ML estimates for real and hypothetical materials

Al3GaCu2Hg6Te12 (space group I-42m, No. 121), (102) surface | ML-r2SCAN+rVV10 | surface energy σ 0.36 J/m2
Ba3Al3N5 (space group P-1), (10-1) surface | ML-r²SCAN | surface energy σ 0.66 J/m2